Surrogate-model predictions

At the estimated r2SCAN level, Hf on interstitial sites carrying total charge +3 in monoclinic ZrO2 shows an activation energy for migration of 2.36 eV.